compound, symmetry, system, functional, remark, result
"AlSb₀.₁₂₅As₀.₈₇₅/In₀.₀₆₂₅Al₀.₂₅Ga₀.₆₈₇₅As₀.₄₃₇₅Sb₀.₅₆₂₅ heterojunction, (110) orientation, at the in-plane lattice constant of MgS₀.₅Se₀.₅", -, -, ML-HSE06 with spin–orbit coupling, this method failed a lab check, conduction-band edge of the second layer above that of the first layer 0.07 eV
a-(ZnO)₀.₅₉₅(GeO₂)₀.₂₂₆(WO₃)₀.₁₅₄(B₂O₃)₀.₀₂₆, -, -, ML-r2SCAN+rVV10, a learned potential made the glass, tensile modulus 70 GPa
tetragonal copper zinc tin sulphide, No. 82, substitutional vanadium on the Sn site, ML-DD-RSH-CAM, further charges may be stable, acceptor ionization energy (-/0) 0.47 eV
orthorhombic H₁₅C₁₀N₄, No. 44, -, ML-HSE06, -, estimated Eg 3.84 eV
tetragonal SrMnSn, No. 129, at 300 K, ML-r2SCAN, -, κL (isotopically pure) 4.3 W/(m·K)
H solute in Ta at 850 K, -, -, ML-r2SCAN, -, GB segregation free energy -0.59 eV
W(110) on SrHfO3(001) (orthorhombic perovskite structure), -, -, ML-r2SCAN+rVV10 with HSE06 band edges, -, ΦBn 1.54 eV
AgBr(110) grown on BP(110), -, -, ML-r2SCAN+rVV10 with HSE06 band edges, -, valence-band edge of the film above that of the substrate -0.82 eV